{"compound": "ZrN(100) contact to monolayer MoS2", "method": "ML-r2SCAN+rVV10", "work of separation without relaxation [J/m^2]": 1.27}
{"compound": "ZrTe2 contact to monolayer MoSe2", "method": "ML-r2SCAN+rVV10", "work of separation without relaxation [J/m^2]": 0.27}
{"compound": "Ag(111) contact to monolayer ZrNCl", "method": "ML-r2SCAN+rVV10", "work of separation without relaxation [J/m^2]": 0.42}
{"compound": "TaS2 contact to monolayer WSe2", "method": "ML-r2SCAN+rVV10", "work of separation without relaxation [J/m^2]": 0.35}